Approximate values from a learned model for possibly hypothetical materials:

According to ML-r2SCAN meta-GGA, SrCaV$_{2}$O$_{7}$ (space group Pnma) (at 300 K) has a median lifetime of heat-carrying phonons of 1.15 ps. According to ML-r²SCAN+rVV10, Ba$_{2}$CaS$_{3}$ (space group P-3m1) (at 300 K) has a median lifetime of heat-carrying phonons of 15.6 ps. According to ML-r2SCAN meta-GGA, NaCrAtO$_{6}$ (space group P312) (at 300 K) has a median lifetime of heat-carrying phonons of 5.4 ps. According to ML-r2SCAN meta-GGA, Ag$_{2}$La$_{2}$TiS$_{6}$ (space group P-31m) (at 300 K) has a median lifetime of heat-carrying phonons of 1.30 ps. According to ML-r2SCAN meta-GGA, KCa$_{2}$F$_{5}$ (space group Cmcm) (at 300 K) has a median lifetime of heat-carrying phonons of 2.23 ps. At the ML-r2SCAN meta-GGA level, MgBeSn$_{2}$P$_{4}$ (space group I-4) (at 300 K) shows a median lifetime of heat-carrying phonons of 93 ps. According to ML-r²SCAN+rVV10, C14H22N8O12 (space group P-1) (at 300 K) has a median lifetime of heat-carrying phonons of 3.26 ps. At the ML-r2SCAN meta-GGA level, Tl$_{2}$Hf$_{3}$OF$_{12}$ (space group R-3m) (at 300 K) shows a median lifetime of heat-carrying phonons of 1.58 ps. According to ML-r²SCAN+U, BeNiPtO$_{4}$ (space group Imma) (at 300 K) has a median lifetime of heat-carrying phonons of 53 ps. At the ML-r2SCAN meta-GGA level, RbCd$_{4}$P$_{3}$ (space group P4/mmm) (at 300 K) shows a median lifetime of heat-carrying phonons of 6.3 ps. According to ML-r²SCAN+U, Zn$_{2}$HfSnO$_{6}$ (space group R3) (at 300 K) has a median lifetime of heat-carrying phonons of 10.7 ps. According to ML-r²SCAN+U, ZnFeSnGeF$_{10}$ (space group R-3) (at 300 K) has a median lifetime of heat-carrying phonons of 1.63 ps. According to ML-r2SCAN meta-GGA, CaSi$_{2}$O$_{5}$ (space group Cmce) (at 300 K) has a median lifetime of heat-carrying phonons of 4.7 ps. According to ML-r²SCAN+rVV10, RaPdCl$_{6}$ (space group R-3m) (at 300 K) has a median lifetime of heat-carrying phonons of 8.6 ps. According to ML-r²SCAN+rVV10, NaMg6Zn11GaTe19 (space group I-4) (at 300 K) has a median lifetime of heat-carrying phonons of 75 ps. According to ML-r²SCAN+rVV10, AgNaGa2Te2Se2 (space group C2) (at 300 K) has a median lifetime of heat-carrying phonons of 7.3 ps. According to ML-r2SCAN meta-GGA, Er12CrIr3Se6S18 (space group P-1) (at 300 K) has a median lifetime of heat-carrying phonons of 15.1 ps. At the ML-r²SCAN+U level, SrZnCoCl$_{6}$ (space group P-31c) (at 300 K) shows a median lifetime of heat-carrying phonons of 6.2 ps. According to ML-r2SCAN meta-GGA, HgCa$_{3}$Ti$_{4}$O$_{12}$ (space group Pm) (at 300 K) has a median lifetime of heat-carrying phonons of 1.12 ps. At the ML-r2SCAN meta-GGA level, BaHf(PO$_{4}$)$_{2}$ (space group C2/c) (at 300 K) shows a median lifetime of heat-carrying phonons of 3.60 ps. At the ML-r²SCAN+rVV10 level, TcC$_{3}$O$_{3}$Cl (space group I-43m) (at 300 K) shows a median lifetime of heat-carrying phonons of 4.00 ps. According to ML-r²SCAN+rVV10, GeSe (space group Cmcm) (at 300 K) has a median lifetime of heat-carrying phonons of 6.1 ps. According to ML-r2SCAN meta-GGA, BaMo$_{2}$O$_{7}$ (space group P2$_{1}$/c) (at 300 K) has a median lifetime of heat-carrying phonons of 2.38 ps. According to ML-r²SCAN+U, Mg(BeO)2(AsO4)2 (space group P21/c) (at 300 K) has a median lifetime of heat-carrying phonons of 7.3 ps.